Predictions of a model fitted to DFT for real and hypothetical materials:

We ran ML-DFT-HSE06 on Be3SeS2 [Cmcm] and found that its estimated Eg is 3.7 eV. We ran ML-DFT-HSE06 on C11H9FP2O2 [P2_1/c, #14] and found that its estimated Eg is 4.5 eV. When Y6Zn3SnPt6O26 [I-4] is calculated with ML-DFT-HSE06, the estimated Eg is 3.5 eV. We ran ML-DFT-HSE06 on Ag3LiS2 [Ibam, #72] and found that its estimated Eg is 2.0 eV. When Cd3Th15SrS13 [P1, #1] is calculated with ML-DFT-HSE06, the estimated Eg is 0.0 eV. We ran ML-DFT-HSE06 on Cu14Mg7Si7Ge8Se7S29 [P2_1, #4] and found that its estimated Eg is 2.1 eV. When Rb3Cs5F8 [R-3m, #166] is calculated with ML-DFT-HSE06, the estimated Eg is 7.2 eV. We ran ML-DFT-HSE06 on V8ScY7O32 [I-4, #82] and found that its estimated Eg is 4.3 eV. When Li3TlN4O12 [R32, #155] is calculated with ML-DFT-HSE06, the estimated Eg is 4.6 eV. We ran ML-DFT-HSE06 on C10H10CrO5S [P-1, #2] and found that its estimated Eg is 3.6 eV. We ran ML-DFT-HSE06 on Mn14H14N12O6Zn [P-1, #2] and found that its estimated Eg is 1.8 eV. When BeMg3O4 [I-42m, #121] is calculated with ML-HSE06+D3, the estimated Eg is 5.8 eV. When K2ZrSiO5 [P21/c] is calculated with ML-DFT-HSE06, the estimated Eg is 5.8 eV. We ran ML-DFT-HSE06 on Sb13H13ClCuN2O3 [P-1, #2] and found that its estimated Eg is 1.0 eV. When Zn8Te3Se4S [Cc] is calculated with ML-DFT-HSE06, the estimated Eg is 2.2 eV. When Zn2Sr2Te3 [C2/m, #12] is calculated with an ML model of an optimally tuned hybrid with spin-orbit coupling, the estimated Eg is 1.6 eV.